Within ML-r2SCAN with HSE06 band edges, Ho on AlGaN2(0001) (remark: this method failed a lab check; 4f levels left out) is found to have an n-type Schottky barrier of 1.13 eV.

the Ta2Co/ZnO(0001) contact was studied in ML-r2SCAN with HSE06 band edges (remark: this method failed a lab check), where its n-type Schottky barrier equals -0.77 eV.

Within ML-r2SCAN with HSE06 band edges, the AuCu3/InAlP2(001) contact (remark: this method failed a lab check) is found to have an n-type Schottky barrier of 1.19 eV.

Within ML-r2SCAN with HSE06 band edges, the Pd2B/ZnS(001) contact (remark: this method failed a lab check) is found to have an n-type Schottky barrier of 1.47 eV.

the Mn3Si/Ge(110) contact was studied in ML-r2SCAN with HSE06 band edges (remark: this method failed a lab check), where its n-type Schottky barrier equals 0.46 eV.

Within ML-r2SCAN with HSE06 band edges, Zr5Si3 on ZnO(0001) (remark: this method failed a lab check) is found to have an n-type Schottky barrier of -0.74 eV.

the TaRu/c-BN(110) contact was studied in ML-r2SCAN with HSE06 band edges (remark: this method failed a lab check), where its n-type Schottky barrier equals 3.09 eV.

Au3Cu on AlN(10-10) was studied in ML-r2SCAN with HSE06 band edges (remark: this method failed a lab check), where its n-type Schottky barrier equals 3.20 eV.

Mg on ZnO(0001) was studied in ML-r2SCAN with HSE06 band edges (remark: this method failed a lab check), where its n-type Schottky barrier equals -0.18 eV.

the TaRh3/Si(111) contact, with segregated Te was studied in ML-r2SCAN with HSE06 band edges (remark: this method failed a lab check), where its n-type Schottky barrier equals 0.48 eV.

the Ru2P/β-Ga2O3(001) contact was studied in ML-r2SCAN with HSE06 band edges (remark: this method failed a lab check), where its n-type Schottky barrier equals 0.91 eV.

the Cr3Si/CdTe(001) contact was studied in ML-r2SCAN with HSE06 band edges (remark: this method failed a lab check), where its n-type Schottky barrier equals 0.46 eV.

Within ML-r2SCAN with HSE06 band edges, PtCoO2 on 6H-SiC(0001) (remark: this method failed a lab check) is found to have an n-type Schottky barrier of 1.60 eV.

the Mo3S4/SiGe(110) contact was studied in ML-r2SCAN with HSE06 band edges (remark: this method failed a lab check), where its n-type Schottky barrier equals 0.56 eV.

Within ML-r2SCAN with HSE06 band edges, V2Ga5 on BeTe(110) (remark: this method failed a lab check) is found to have an n-type Schottky barrier of 1.71 eV.

NbS on AlAs(001) was studied in ML-r2SCAN with HSE06 band edges (remark: this method failed a lab check), where its n-type Schottky barrier equals 0.96 eV.

Within ML-r2SCAN with HSE06 band edges, the ScNi2/β-Ga2O3(100) contact (remark: this method failed a lab check) is found to have an n-type Schottky barrier of 0.09 eV.

the MoIr3/Cd2SeTe(001) contact was studied in ML-r2SCAN with HSE06 band edges (remark: this method failed a lab check), where its n-type Schottky barrier equals 0.19 eV.

Within ML-r2SCAN with HSE06 band edges, HfEr2Pt on 4H-SiC(0001) (remark: this method failed a lab check; 4f levels left out) is found to have an n-type Schottky barrier of 1.15 eV.

the Pt3Pb/c-BN(110) contact was studied in ML-r2SCAN with HSE06 band edges (remark: this method failed a lab check), where its n-type Schottky barrier equals 2.70 eV.

Within ML-r2SCAN with HSE06 band edges, the ZrCr2/Si(111) contact (remark: this method failed a lab check) is found to have an n-type Schottky barrier of 0.33 eV.

Within ML-r2SCAN with HSE06 band edges, the NbGa3/α-Ga2O3(0001) contact (remark: this method failed a lab check) is found to have an n-type Schottky barrier of 0.96 eV.

Within ML-r2SCAN with HSE06 band edges, ZrW2 on Si(110), with segregated Zr (remark: this method failed a lab check) is found to have an n-type Schottky barrier of 0.36 eV.

Within ML-r2SCAN with HSE06 band edges, the ErSi/AlN(0001) contact (remark: this method failed a lab check; 4f levels left out) is found to have an n-type Schottky barrier of 2.06 eV.

Within ML-r2SCAN with HSE06 band edges, TiSb on 3C-SiC(001) (remark: this method failed a lab check) is found to have an n-type Schottky barrier of 0.24 eV.

the Nb3Rh/InGaP2(110) contact was studied in ML-r2SCAN with HSE06 band edges (remark: this method failed a lab check), where its n-type Schottky barrier equals 0.79 eV.

Within ML-r2SCAN with HSE06 band edges, the VCo2Ga/Si(100) contact, with segregated Al (remark: this method failed a lab check) is found to have an n-type Schottky barrier of 0.50 eV.

Within ML-r2SCAN with HSE06 band edges, TaPd2 on AlGaSb2(001) (remark: this method failed a lab check) is found to have an n-type Schottky barrier of 0.51 eV.

ZrNi3 on Si(001), with segregated As was studied in ML-r2SCAN with HSE06 band edges (remark: this method failed a lab check), where its n-type Schottky barrier equals 0.32 eV.

NbCrN on Si(110), with segregated In was studied in ML-r2SCAN with HSE06 band edges (remark: this method failed a lab check), where its n-type Schottky barrier equals 0.49 eV.

Within ML-r2SCAN with HSE06 band edges, Ag3Sn on diamond(001) (remark: this method failed a lab check) is found to have an n-type Schottky barrier of 4.40 eV.

Within ML-r2SCAN with HSE06 band edges, TaC on SiGe(001) (remark: this method failed a lab check) is found to have an n-type Schottky barrier of 0.66 eV.